Approximate values from a learned model (not first-principles results):

Calculations on PbYInCl$_6$ (space group P$\bar{1}$) with ML-HSE06 hybrid DFT yield an estimated energy band gap of 4.11 eV. With ML-r2SCAN meta-GGA, we obtain for melt-quenched amorphous Si$_{0.7}$B$_{0.26}$Zr$_{0.04}$O$_{1.87}$ (remark: a learned potential made the glass) a static dielectric constant of 3.93. With ML-r2SCAN+rVV10, we obtain for the (10-10) surface of Sc3Ru4Ga7 (space group P-31m) a work function Φ of 3.94 eV. Calculations on a film of Pb (001) on Si$_2$N$_2$O (010) with ML-r2SCAN+rVV10 with HSE06 band edges yield an n-SBH of 4.23 eV. Calculations on ZnHfTa2O8 (space group P2) with ML-HSE06 hybrid DFT yield a static k value of 25.7. With ML-r2SCAN meta-GGA, we obtain for MgNd$_2$B$_{10}$O$_{19}$ (space group C2) (T = 300 K) a lattice thermal conductivity without isotope scattering of 7.0 W/(m K). With ML-r2SCAN meta-GGA, we obtain for Zr6PtAs2 (space group P-62m) a heat of formation of -0.96 eV per atom. With an ML model of the study of adsorption in HSE06 (starting from r2SCAN's structures), we obtain for the (10-11) surface of Sr2CuSbPAu (space group P3) a HSE06 adsorption energy of H of -0.23 eV. Calculations on Zr4As3P5 (space group Pnma) with ML-r2SCAN meta-GGA (remark: without LO-TO splitting) yield an ω$_{max}$(Γ) of 378 cm⁻¹. With ML-HSE06 hybrid DFT, we obtain for a vacant Cr site in Ag$_2$Cr$_2$TiS$_6$ (space group P$\bar{3}$1m) (remark: further charges may be stable) a (0/1-) defect level above the top of the valence band of 0.30 eV. Calculations on the orthorhombic EuF$_3$ (213) surface with ML-r2SCAN meta-GGA yield an IP of 7.81 eV. Calculations on Rb2CaI2Br2 (space group I-4m2) with ML-r2SCAN+rVV10 yield an estimated energy band gap of 4.53 eV. With ML-r2SCAN+rVV10, we obtain for C$_8$H$_{16}$Au$_2$N$_8$Zn (space group C2/m) a conduction-band effective mass of 0.60 m0. Calculations on Ag3Ti3S8 (space group R-3m) with ML-r2SCAN meta-GGA yield a shear modulus G of 16.4 GPa. With ML-r2SCAN meta-GGA, we obtain for Ta4Cu3SiSn5Ge (space group P21/m) a ħω_p (r²SCAN) of 2.65 eV. With ML-HSE06+SOC, we obtain for the GeSn (Sn content 12.5%)–SiGe (Ge content 37.5%) heterointerface on a (001) Si$_{0.25}$Ge$_{0.75}$ substrate (remark: this method failed a lab check) a valence-band edge of Ge$_{0.875}$Sn$_{0.125}$ above that of Si$_{0.625}$Ge$_{0.375}$ of 0.74 eV.